Estimated by a model fitted to DFT

Ta2B(211) on top of MgO(100) was studied in surrogate r2SCAN+rVV10 (remark: this method failed a lab check: work of separation), where its work of separation equals 0.93 J/m².